Machine-learning estimates, not calculations

At the surrogate r2SCAN+rVV10 level, Ho(0001) deposited on Ni3Si(111) shows a separation work of 3.7 J/m^2.

According to surrogate r2SCAN+rVV10, WB(001) deposited on ScVO4(110) (remark: this method failed a lab check: work of separation) has a separation work of 1 J/m^2.

According to surrogate r2SCAN+rVV10, Fe(111) deposited on V3B4(112) has a separation work of 5 J/m^2.

At the surrogate r2SCAN+rVV10 level, V3B4(001) deposited on CuCrO2(1-102) (remark: this method failed a lab check: work of separation) shows a separation work of 2.5 J/m^2.

At the surrogate r2SCAN+rVV10 level, the MgO(110) (rock salt type)–Li(110) interface (remark: this method failed a lab check: a work of adhesion's change between two substrates) shows an ideal work of separation (W_sep) of 1.9 J/m^2.

According to surrogate r2SCAN+rVV10, Ag(100) deposited on BiTi8O7(010) has a separation work of 1.5 J/m^2.

At the surrogate r2SCAN+rVV10 level, ScB2(10-11) deposited on ZrS3(001) (remark: this method failed a lab check: work of separation) shows a separation work of 1.8 J/m^2.

According to surrogate r2SCAN+rVV10, the CoSi(001) (FeSi type)–Zn(0001) interface (remark: this method has passed no lab check, and failed one on pairs that react) has an ideal work of separation (W_sep) of 2.1 J/m^2.

At the surrogate r2SCAN+rVV10 level, NbTe2(20-1) deposited on TaP(001) shows a separation work of 2.4 J/m^2.

According to surrogate r2SCAN+rVV10, Ti3SiC2(0001) deposited on cubic TaN(100) has a separation work of 3.6 J/m^2.

At the surrogate r2SCAN+rVV10 level, Pd5B2(201) deposited on Bi3Se4(0001) shows a separation work of 1.5 J/m^2.

According to surrogate r2SCAN+rVV10, LuS(100) deposited on La2Si2O7(011) (remark: this method failed a lab check: work of separation) has a separation work of 1.2 J/m^2.

According to surrogate r2SCAN+rVV10, Ta(110) deposited on HfMo2(110) has a separation work of 4.6 J/m^2.

According to surrogate r2SCAN+rVV10, TaP(001) deposited on Sr2Ru3O10(100) has a separation work of 4.2 J/m^2.

According to surrogate r2SCAN+rVV10, CrB(010) deposited on CsAu(110) (remark: this method failed a lab check: work of separation) has a separation work of 1.3 J/m^2.

At the surrogate r2SCAN+rVV10 level, ZrTe(10-10) deposited on LuS(100) shows a separation work of 1.2 J/m^2.